Values estimated by a neural network for known or invented materials

crystal  functional  remark  barrier height for holes going from the first layer to the second layer [eV]
CdS<sub>1−x</sub>Se<sub>x</sub> (x = 0.5625)/In<sub>0.25</sub>Al<sub>0.375</sub>Ga<sub>0.375</sub>As heterojunction, (001) orientation, at the in-plane lattice constant of AlAs<sub>0.0625</sub>Sb<sub>0.9375</sub>  ML-HSE06+SOC  this method failed a lab check  -0.99
In<sub>x</sub>Ga<sub>1−x</sub>As (x = 0.0625)/Sn heterojunction, (001) orientation, at the in-plane lattice constant of In<sub>0.3125</sub>Ga<sub>0.6875</sub>P  ML-HSE06+SOC  this method failed a lab check  -0.63
CdS<sub>1−x</sub>Te<sub>x</sub> (x = 0.25)/In<sub>0.0625</sub>Al<sub>0.9375</sub>As<sub>0.5625</sub>Sb<sub>0.4375</sub> heterojunction, (001) orientation, at the in-plane lattice constant of GaSb  ML-HSE06+SOC  this method failed a lab check  -0.83
InSb/InAs0.75Sb0.25 on AlSb(001)  ML-HSE06+SOC  this method failed a lab check  0.62
Al<sub>x</sub>Ga<sub>1−x</sub>Sb (x = 0.625)/In<sub>x</sub>Al<sub>1−x</sub>Sb (x = 0.0625) heterojunction, (001) orientation, at the in-plane lattice constant of InSb  ML-HSE06+SOC  this method failed a lab check  0.17
In<sub>x</sub>Al<sub>1−x</sub>As (x = 0.4375)/InAs<sub>1−x</sub>P<sub>x</sub> (x = 0.625) heterojunction, (001) orientation, at the in-plane lattice constant of GaAs<sub>0.625</sub>Sb<sub>0.375</sub>  ML-HSE06+SOC  this method failed a lab check  -0.13
In<sub>x</sub>Ga<sub>1−x</sub>As (x = 0.75)/In<sub>0.5</sub>Al<sub>0.5</sub>As<sub>0.5</sub>Sb<sub>0.5</sub> heterojunction, (001) orientation, at the in-plane lattice constant of InP  ML-HSE06+SOC  this method failed a lab check  -0.28
In<sub>x</sub>Al<sub>1−x</sub>As (x = 0.75)/In<sub>0.125</sub>Al<sub>0.6875</sub>Ga<sub>0.1875</sub>As<sub>0.875</sub>P<sub>0.125</sub> heterojunction, (001) orientation, at the in-plane lattice constant of InP  ML-HSE06+SOC  this method failed a lab check  0.20